Surrogate-model predictions for known or invented materials (not calculations)

Calculations on the junction between In0.1875Ga0.8125P and Al0.1875Ga0.8125P, strained to GaAs (001) with ML-HSE06 + spin-orbit coupling (remark: this method failed a lab check) yield a hole barrier from the first layer into the second of 0.03 eV.

Calculations on the junction between In0.125Al0.3125Ga0.5625N and Al0.9375Ga0.0625N, strained to GaN (0001) with ML-HSE06 + spin-orbit coupling (remark: this method failed a lab check) yield a hole barrier from the first layer into the second of 0.43 eV.

With ML-HSE06 + spin-orbit coupling, we obtain for the junction between Al0.625Ga0.375N and Mg0.1875Cd0.25Zn0.5625O, strained to GaN (10−10) (remark: this method failed a lab check) a hole barrier from the first layer into the second of -0.29 eV.

Calculations on the junction between Al0.625Ga0.375N and In0.125Al0.875N, strained to ZnO (0001) with ML-HSE06 + spin-orbit coupling (remark: this method failed a lab check) yield a hole barrier from the first layer into the second of 0.12 eV.

Calculations on the junction between In0.875Al0.125P and Ge, strained to GaAs0.8125P0.1875 (001) with ML-HSE06 + spin-orbit coupling (remark: this method failed a lab check) yield a hole barrier from the first layer into the second of -0.94 eV.

With ML-HSE06 + spin-orbit coupling, we obtain for the junction between InAs and In0.3125Al0.6875P, strained to GaAs (001) (remark: this method failed a lab check) a hole barrier from the first layer into the second of 1.11 eV.

Calculations on the junction between InP and Hg0.5625Cd0.4375Se, strained to Hg0.625Mg0.375Se (110) with ML-HSE06 + spin-orbit coupling (remark: this method failed a lab check) yield a hole barrier from the first layer into the second of 0.03 eV.

With ML-HSE06 + spin-orbit coupling, we obtain for the junction between In0.875Al0.125As0.6875P0.3125 and In0.5Ga0.5As0.9375P0.0625, strained to Cd0.5Mg0.5Se (110) (remark: this method failed a lab check) a hole barrier from the first layer into the second of -0.21 eV.